Estimates from a network trained on simulations for real and hypothetical materials (not first-principles results):

ML-DFT (r2SCAN) predicts that triclinic MnAlTlSeS₃ (P1) has a refractive index of 2.41. ML-DFT (r2SCAN) predicts that IrPTe (Pbca) has a refractive index of 4.10. ML-r2SCAN and HSE06 predicts that MnCr2Se4 (Fd-3m) has a refractive index of 2.95. ML-HSE06, of the electrons alone, at long wavelengths predicts that Li3LaPd2Nb2O12 (Pn-3) has a refractive index of 2.49. ML-r2SCAN and r2SCAN+rVV10 predicts that orthorhombic Ge₁₅TiO₁₇ (Pmm2) has a refractive index of 2.35. ML-r2SCAN and r2SCAN+rVV10 predicts that monoclinic SrZnS₂ (C2/c) has a refractive index of 2.21. ML-r2SCAN+U and HSE06 gives orthorhombic HfMoO₄ (Cmmm) a refractive index of 2.30. ML-hybrid DFT (HSE06) gives orthorhombic Sr₃CaO₄ (Cmmm) a refractive index of 1.83.